Learned estimates of DFT results:

We ran ML-r2SCAN meta-GGA on Zr35Ti36BiAl36 (R-3m, rhombohedral) and found that its formation energy is -0.37 eV/atom.
When N in Cu at 800 K is calculated with ML-r2SCAN meta-GGA, the GB segregation free energy is -0.57 eV.